Formula, Space group, Method, Shear modulus G [GPa]
CaGaGeO₆Y, "Pm, No. 6", ML-r2SCAN, 102